formula, space group, method, B/G ratio
MgCa4, I4/m, ML-r2SCAN meta-GGA, 2.4
BaSr6Zn4Ge8PtAu16, Cmmm, ML-r2SCAN meta-GGA, 3.3
Cu3GeO5, P-43m, ML-r2SCAN meta-GGA, 3.1
SrCa2Mg2In2, R-3m, ML-r2SCAN meta-GGA, 1.25
La3MgCo8, R3m, ML-r2SCAN meta-GGA, 5.6
Y6ScAg5S3F8, Fm-3m, ML-r2SCAN+rVV10, 3.0
RhTa2N2, I4/mmm, ML-r2SCAN meta-GGA, 2.2
Rh4SiAs, R-3m, ML-r2SCAN meta-GGA, 3.0
Pu2Mg12TaAl17, Pnnm, ML-r2SCAN meta-GGA, 1.4
ordered InBiSe0.8S1.2, Cmmm, ML-r2SCAN+rVV10, 2.5
Sr4TaNb2Ni2S18, C2/m, ML-r2SCAN+rVV10, 2.4
Sc2TeO6, P321, ML-r2SCAN meta-GGA, 2.2
AgTaF6, P4_2/mcm, ML-r2SCAN meta-GGA, 6.5
La3AgSnS7, P6_3/m, ML-r2SCAN+rVV10, 2.1
RuAs2, Pnnm, ML-r2SCAN meta-GGA, 1.4
Hf3GeSi, Cmmm, ML-r2SCAN meta-GGA, 1.5
Zn3MnS4, I-42m, ML-r2SCAN+rVV10, 2.5
ZrCo9In2, P4/mmm, ML-r2SCAN meta-GGA, 2.6
Er2Sc6Al6Co4Ge5, P-3m1, ML-r2SCAN meta-GGA, 1.4
RaMn2P2, I4/mmm, ML-r2SCAN meta-GGA, 1.5
Ga2CuSn3IrO12, I4mm, ML-r2SCAN+rVV10, 2.4
BaMgAg2Ga, Amm2, ML-r2SCAN meta-GGA, 3.1
HfZn2Ga2, Cmcm, ML-r2SCAN meta-GGA, 1.6
V4In12Fe3Rh8, I-4m2, ML-r2SCAN meta-GGA, 2.8